Q: What does ML-r2SCAN give for Hg2TeI3 [P21/c]?
A: The static k value is 16.

Task: estimate the ML-r2SCAN result for KH2AsO2 [C2/c, no. 15].
Answer: static k value 5.2

Task: estimate the ML-r2SCANh result for ScNb3Se6 [P63/mcm].
Answer: static k value 16

Q: What does ML-r2SCAN give for TaBa3NaO6 [R-3c, no. 167]?
A: The static k value is 19.

Q: What does ML-r2SCAN give for In7Al11N18 [C2/c, no. 15]?
A: The static k value is 11.

Q: What does ML-r2SCAN and r2SCAN+rVV10 give for SrP3 [C2/m, no. 12]?
A: The static k value is 14.

Task: estimate the ML-HSE06 result for TiMg2O4 [Fd-3m, no. 227].
Answer: static k value 10

Task: estimate the ML-r2SCAN+rVV10 and HSE06 result for K7RbMn8P8 [P1].
Answer: static k value 11

Task: estimate the ML-r2SCAN result for CdCa3O4 [R-3m, no. 166].
Answer: static k value 15

Task: estimate the ML-r2SCAN0 result for SrAl2ThO6 [I-42m].
Answer: static k value 21

Task: estimate the ML-r2SCAN+rVV10 result for In2BaTe4 [Cccm, no. 66].
Answer: static k value 11

Q: What does ML-r2SCAN give for Ca2YNbO6 [C2/c]?
A: The static k value is 27.

Task: estimate the ML-r2SCAN and r2SCAN+rVV10 result for Li2ZrS3 [C2/m].
Answer: static k value 27

Task: estimate the ML-r2SCANh result for LaSF [P63/mmc, no. 194].
Answer: static k value 18

Task: estimate the ML-r2SCAN+rVV10 result for SbAsPb2Se2 [Pnna, no. 52].
Answer: static k value 61

Q: What does ML-r2SCAN+U and HSE06 give for Ca2SiO4 [P4/mmm, no. 123]?
A: The static k value is 15.

Q: What does ML-r2SCAN give for Sc11AgO17 [P63/mmc, no. 194]?
A: The static k value is 19.

Task: estimate the ML-r2SCAN+U+rVV10 and HSE06 result for Bi2CoO3I2 [P-1, no. 2].
Answer: static k value 21

Q: What does ML-r2SCAN+U, with HSE06's ε∞ give for Li2FeVO4 [I-4m2]?
A: The static k value is 26.

Task: estimate the ML-r2SCAN result for HfLi4Ba2H6O9 [C2/m, no. 12].
Answer: static k value 13

Q: What does ML-PBE0 give for BaCO3 [P63, no. 173]?
A: The static k value is 8.

Task: estimate the ML-r2SCAN+U, with HSE06's ε∞ result for Mn2Ca5O8 [Immm, no. 71].
Answer: static k value 15

Task: estimate the ML-r2SCAN and HSE06 result for RhPtF6 [P-1, no. 2].
Answer: static k value 5.6

Task: estimate the ML-r2SCAN result for AgSiSe2 [I-42d, no. 122].
Answer: static k value 10